Approximate values: calculated results with some random noise added.

If approximate HSE06 hybrid DFT is used for Al on Ga's site next to Fe on Ga's site in wurtzite GaN (P63mc), the resulting E_bind for Fermi level in the middle of the gap (energy cost of separating the pair) is about 0.07 eV.
Note on the calcium-aluminum pair (Ca_Ga–Al_Ga) in wurtzite GaN (P6_3mc, No. 186): E_bind for (Al_Ga–Ca_Ga)^• formed from Al_Ga^× + Ca_Ga^• (energy cost of separating the pair) with approximate HSE06 hybrid DFT is about 0.00 eV.
The table lists the approximate HSE06 hybrid DFT E_bind for (N_O–H_i)^•••••• formed from N_O^••••• + H_i^• (energy cost of separating the pair) for the hydrogen-nitrogen pair (H_i–N_O) in hafnon (HfSiO4) (remark: N_O–H_i(+6) may not be converged; the host may rearrange around N_O–H_i(+6); N_O(+5) may not be converged; the host may rearrange around N_O(+5)) as about -1.13 eV.
The approximate HSE06 hybrid DFT result for the E_bind for (Sn_Si–Ni_i)^× formed from Sn_Si^× + Ni_i^× (energy cost of separating the pair) of the nickel-tin pair (Ni_i–Sn_Si) in diamond cubic Si (Fd-3m, No. 227) (remark: Sn_Si–Ni_i(0) is lower with its parts further apart) is -0.22 eV.
System: the lithium-vacancy pair (Li_i–V_Ge) in alpha-Ge (remark: the atom fills the vacancy); functional: approximate HSE06 hybrid DFT; E_bind for (V_Ge–Li_i)′′ formed from V_Ge′′′ + Li_i^• (energy cost of separating the pair): about 1.3 eV.
If you need the E_bind for (Sc_Hf–Ti_Hf)^•• formed from Sc_Hf^• + Ti_Hf^• (energy cost of separating the pair) for Sc on Hf's site next to Ti on Hf's site in HfZrO4 (Pc, an ordered alloy) (remark: the host may rearrange around Sc_Hf–Ti_Hf(+2); the host may rearrange around Sc_Hf(+1)), approximate PBE0 gives 0.4 eV.
Going by approximate HSE06 hybrid DFT, the E_bind for (Zn_In–Zn_In)^× formed from Zn_In^× + Zn_In^× (energy cost of separating the pair) for the zinc-zinc pair (Zn_In–Zn_In) in bixbyite In2O3 (Ia-3, No. 206) should be 1.8 eV.
[approximate PBE0] The E_bind for (Ba_Hf–Sn_Hf)′′′′ formed from Ba_Hf′′ + Sn_Hf′′ (energy cost of separating the pair) for the tin-barium pair (Sn_Hf–Ba_Hf) in monoclinic HfO2 (remark: some electrons of Ba_Hf–Sn_Hf(-4) may be the host's own; the host may rearrange around Ba_Hf–Sn_Hf(-4)) is about -0.4 eV.
Using approximate HSE06 hybrid DFT, we find that the E_bind for (N_O–N_O)^× formed from N_O^× + N_O^× (energy cost of separating the pair) for N on O's site next to N on O's site in Cu2O (Pn-3m) is about 0.30 eV.
The E_bind for (N_C–P_C)^•• formed from N_C^• + P_C^• (energy cost of separating the pair) that approximate HSE06 hybrid DFT assigns to the phosphorus-nitrogen pair (P_C–N_C) in 4H-SiC is -0.35 eV.
Q: What is the approximate HSE06 hybrid DFT E_bind for Fermi level at the valence band maximum (energy cost of separating the pair) for the hafnium-germanium pair (Hf_Si–Ge_Si) in α-quartz SiO2? A: about -0.28 eV.
